Surrogate-model predictions

## TaSe3(001) grown on BaPd(010)
ML-predicted r²SCAN+rVV10 results
W_sep: 1.28 J m-2

## Im-3m Ta(110) on Pm-3m LaSn3(111)
ML-predicted r²SCAN+rVV10 results
W_sep: 2.81 J m-2

## WN(0001) grown on YbIn(110)
ML-predicted r²SCAN+rVV10 results
W_sep: 3.35 J m-2

## LiGa(100) grown on WSi2(101)
ML-predicted r²SCAN+rVV10 results
W_sep: 1.95 J m-2